Machine-learning estimates, not calculations

| compound | functional | remark | result |
|---|---|---|---|
| AgInTe2(110) (I-42d) with a CuAl2(101) (I4/mcm) overlayer | ML-estimated r²SCAN+rVV10 | this method failed a lab check: work of separation | work of interfacial separation 1.02 J/m² |
| Si(110) (Fd-3m) with a TbMg(111) (Pm-3m) overlayer | ML-estimated r²SCAN+rVV10 | this method failed a lab check: work of separation | work of interfacial separation 2.78 J/m² |
| Pm-3m PdCu3(100) on Fm-3m K2SnCl6(100) | ML-estimated r²SCAN+rVV10 | this method failed a lab check: work of separation | work of interfacial separation 0.38 J/m² |
| Cmcm Hf3AlN(001) on Fm-3m ScSb(100) | ML-estimated r²SCAN+rVV10 | - | work of interfacial separation 2.04 J/m² |
| Cmcm Pd3S(001) on Fd-3m LaMg2(100) | ML-estimated r²SCAN+rVV10 | - | work of interfacial separation 3.51 J/m² |
| CaAg(001) (Cmcm) with an Os(10-11) (P6_3/mmc) overlayer | ML-estimated r²SCAN+rVV10 | - | work of interfacial separation 2.91 J/m² |
| CoB(210) (Pnma) with a MnPt(001) (P4/mmm) overlayer | ML-estimated r²SCAN+rVV10 | - | work of interfacial separation 4.14 J/m² |
| Pt(111)/LaAlO3(10−10) | ML-estimated r²SCAN+rVV10 | this method failed a lab check: a work of adhesion's change between two substrates | work of separation (WoS) 1.12 J/m² |
| Pd3Te2(010) (Cmcm) with an YPd3(110) (Pm-3m) overlayer | ML-estimated r²SCAN+rVV10 | - | work of interfacial separation 2.7 J/m² |
| P4/mmm TiAl(001) on Fm-3m Co2FeGa(100) | ML-estimated r²SCAN+rVV10 | - | work of interfacial separation 5.84 J/m² |
| Pt(001)/Ti-terminated Ti2SC(0001) | ML-estimated r²SCAN+rVV10 | this method has passed no lab check, and failed one on pairs that react | work of separation (WoS) 6.54 J/m² |
| P63/mmc V2GaC(10-10) on Fm-3m Au(110) | ML-estimated r²SCAN+rVV10 | - | work of interfacial separation 2.43 J/m² |
| MgAl2C2(0001) (P-3m1) with a TaN(11-20) (P-6m2) overlayer | ML-estimated r²SCAN+rVV10 | this method failed a lab check: work of separation | work of interfacial separation 2.95 J/m² |
| PbS(110) (Fm-3m) with a Nb3Pt(110) (Pm-3n) overlayer | ML-estimated r²SCAN+rVV10 | this method failed a lab check: work of separation | work of interfacial separation 2.63 J/m² |
| Sn(100)/corundum-structured In2O3(01−12) | ML-estimated r²SCAN+rVV10 | this method failed a lab check: a work of adhesion's change between two substrates | work of separation (WoS) 1.16 J/m² |
| YZn(110) (Pm-3m) with a TaRu(101) (P4/mmm) overlayer | ML-estimated r²SCAN+rVV10 | - | work of interfacial separation 3.26 J/m² |